Estimates, from a fitted model

ML-estimated bulk modulus [GPa]:
YAuAs 94
W₀.₃₃Mo₀.₆₇B₂ 304
Rb₀.₈₀₁₆K₀.₂₀₀₄Al₁.₀₂₄Si₁.₉₇₉O₆ 59
CdIn₁.₈₄Ga₀.₁₆S₄ 75
Co(ClO₃)₂ 23.1
ZnNiSb 107
ScTlSbAsS₆ 26.6
Co3Br2O2 36.6
Ag2CaO2 90
HoTiGa 81
Cr2GeO4 133
Rb₂Sr₂S₃O₁₂ 37.6
BaLi₂Ca₃B₆C₇ 96
VF 85
BaCaTm2WO8 135
HfCdO₂ 135
Rb₂Ca(SeO₄)₂ 34.5
SrMgBO₃F 98
Mg3Fe2Ge3O12 158
Eu₂NiWO₆ 144
Ni3Sb2 [P-3m1] 129
Ga3LuO6 173
InBS₃ 40.8
MoTiV [Im3̄m] 170
DyH3 [P-3c1] 87
CaTi2O5 134
GeSe3 15.6
Al₀.₄Ga₀.₆Sb 58
Sr2PrAsO6 132
CePd₄Sb₁₂ 81
K₂Mo₀.₉₅Se₀.₀₅O₄ 28.3
CeC 88